- monoclinic FeOs4Ga [#12], (001) facet: ML-r2SCAN meta-GGA r²SCAN adsorption energy of S -1.6 eV
- a-Ge30Sb17Te33Se20: ML-r2SCAN+rVV10 (remark: a learned potential made the glass) energy of formation ΔE_f 0.0 eV per atom
- AlSb (001) covered by V2B3: ML-r2SCAN meta-GGA areal energy density of the interface 1.7 J/m²
- Fe2CoH3O3 [P21]: ML-DD-r2SCANH with spin-orbit coupling predicted band gap 2.5 eV
- C18H33P3O5 [P1]: ML-r2SCAN+rVV10 hole effective mass 14 m0
- tetragonal Zr4Ru5Ga [#123]: ML-r2SCAN meta-GGA intraband plasma frequency 4.1 eV
- GaSb (110) covered by GdSi: ML-r2SCAN meta-GGA areal energy density of the interface 0.0 J/m²
- amorphous Al69Ti16Zr11Au4 oxide: ML-r2SCAN meta-GGA (remark: a learned potential made the glass) zero-frequency dielectric constant 13